ML-r²SCAN gives CoIr4Pd3 (I4/mmm, no. 139) an interband ε2 (0.75 eV) of 130.
ML-r²SCAN gives Sr9Ca4Mg2Sb6 (P4/mmm, no. 123) an interband ε2 (0.75 eV) of 5.7.
ML-r²SCAN predicts that Y3Nb3Ru10B4 (Amm2, no. 38) has an interband ε2 (0.75 eV) of 38.7.
ML-r²SCAN predicts that Mg2O5Cu (Pbam, no. 55) has an interband ε2 (0.75 eV) of 9.6.
ML-r2SCAN+rVV10 gives LiMoRuIn (F-43m) an interband ε2 (0.75 eV) of 31.4.
ML-r²SCAN predicts that YNb9Ga3NiBN19 (P4/nmm, no. 129) has an interband ε2 (0.75 eV) of 9.5.
ML-r²SCAN predicts that Lu4AuGaN2 (P-6m2) has an interband ε2 (0.75 eV) of 31.1.
ML-r²SCAN gives AlLaRhGa (Amm2, no. 38) an interband ε2 (0.75 eV) of 40.3.
ML-r²SCAN predicts that YRuCo (Imma, no. 74) has an interband ε2 (0.75 eV) of 47.7.
ML-r²SCAN gives Pt5CdP (P4/mmm, no. 123) an interband ε2 (0.75 eV) of 31.2.
ML-r²SCAN predicts that Hf12Cu3Au (C2/c, no. 15) has an interband ε2 (0.75 eV) of 56.
ML-r²SCAN gives Fe2InC (R-3m) an interband ε2 (0.75 eV) of 37.5.
ML-r²SCAN gives SrLa2Ir (R3m) an interband ε2 (0.75 eV) of 40.5.
ML-r²SCAN gives Nb2VHf (P4/mmm) an interband ε2 (0.75 eV) of 64.
ML-r²SCAN predicts that La2NdV3Si6 (P3m1, no. 156) has an interband ε2 (0.75 eV) of 35.0.
ML-r²SCAN gives Pd4Ga3 (I4/mmm, no. 139) an interband ε2 (0.75 eV) of 40.1.
ML-r²SCAN predicts that MnCoCuGa (P1, no. 1) has an interband ε2 (0.75 eV) of 30.7.
ML-r²SCAN gives Sc5P4Se (Immm, no. 71) an interband ε2 (0.75 eV) of 1.86.
ML-r²SCAN gives HfCr5B4 (P4/m, no. 83) an interband ε2 (0.75 eV) of 49.5.
ML-r2SCAN+rVV10 predicts that Ni4TeSeS6 (Cmmm, no. 65) has an interband ε2 (0.75 eV) of 23.4.
ML-r²SCAN predicts that YMn9Si4 (I4/mcm) has an interband ε2 (0.75 eV) of 45.1.
ML-r2SCAN+rVV10 predicts that Tm8Si3Te4S (P1, no. 1) has an interband ε2 (0.75 eV) of 3.22.
ML-r²SCAN gives LaRuIrP2 (I-4m2) an interband ε2 (0.75 eV) of 19.3.
ML-r²SCAN gives Ca2Pt2AgIn3 (Cm, no. 8) an interband ε2 (0.75 eV) of 45.0.
ML-r²SCAN gives Ca6PtGe2 (P-62m, no. 189) an interband ε2 (0.75 eV) of 15.9.
ML-r²SCAN gives Pt2TaZn (I4/mmm) an interband ε2 (0.75 eV) of 34.0.
ML-r²SCAN gives Zr2Pd9Au (P4/mmm, no. 123) an interband ε2 (0.75 eV) of 27.9.
ML-r²SCAN predicts that AgZn14Al (Amm2) has an interband ε2 (0.75 eV) of 41.3.
ML-r²SCAN gives Rh5Pt2Bi2 (Cmce, no. 64) an interband ε2 (0.75 eV) of 85.
ML-r²SCAN predicts that Sc4SBi2Se (P2/m, no. 10) has an interband ε2 (0.75 eV) of 15.6.
ML-r²SCAN predicts that CaPdAu3 (P2_1/m, no. 11) has an interband ε2 (0.75 eV) of 45.0.
ML-r²SCAN predicts that UMo4B4 (P4_2/nmc, no. 137) has an interband ε2 (0.75 eV) of 65.